Surrogate-model predictions for known or invented materials:

1. Ce3V3IrRuBr6 [Cm]: ML-r2SCAN+rVV10 spectral reflectance R(λ) at 550 nm 32.2 %
2. Sr3TiSn3Ge2 [P-62m]: ML-DFT-r2SCAN spectral reflectance R(λ) at 550 nm 50.1 %